Surrogate-model predictions

- Pbam Pb3O4(110) on R3m InSe(0001): ML-predicted r2SCAN+rVV10 ideal work of separation 0.27 J m⁻²
- Cmcm HfGe2(021) on Pm-3m HfRu(111): ML-predicted r2SCAN+rVV10 ideal work of separation 3.81 J m⁻²
- Co(0001) on ZnO(10−10) (wurtzite structure): ML-predicted r2SCAN+rVV10 (remark: this method failed a lab check: a work of adhesion's change between two substrates) ideal work of separation 1.76 J m⁻²
- InP(110) (F-43m) on LaOS(110) (Cmce): ML-predicted r2SCAN+rVV10 ideal work of separation 0.89 J m⁻²
- NbSe3(001) (P21/m) on ZrN(100) (Fm-3m): ML-predicted r2SCAN+rVV10 ideal work of separation 1.55 J m⁻²
- LiTl(100) (Pm-3m) on KMgH3(100) (Pm-3m): ML-predicted r2SCAN+rVV10 (remark: this method failed a lab check: work of separation) ideal work of separation 0.4 J m⁻²
- NdPt2(110) (Fd-3m) on PaIr3(110) (Pm-3m): ML-predicted r2SCAN+rVV10 ideal work of separation 4.42 J m⁻²
- CoSn2(101) (I4/mcm) on Ba4As2O(001) (I4/mmm): ML-predicted r2SCAN+rVV10 (remark: this method failed a lab check: work of separation) ideal work of separation 0.83 J m⁻²
- Li(110) on O-terminated PtCoO2(01−11): ML-predicted r2SCAN+rVV10 (remark: this method has passed no lab check, and failed one on pairs that react) ideal work of separation 3.47 J m⁻²
- Cu(100) (Fm-3m) on InGaSb2(100) (P-4m2) [zincblende (110)]: ML-predicted r2SCAN+rVV10 (remark: this method failed a lab check: work of separation) ideal work of separation 1.73 J m⁻²
- R-3m HgIn(01-12) on Pnma Ru4Si3(001): ML-predicted r2SCAN+rVV10 ideal work of separation 2.08 J m⁻²
- NbSi2(10-10) (P6222) on GaP(110) (F-43m): ML-predicted r2SCAN+rVV10 (remark: this method failed a lab check: work of separation) ideal work of separation 1.66 J m⁻²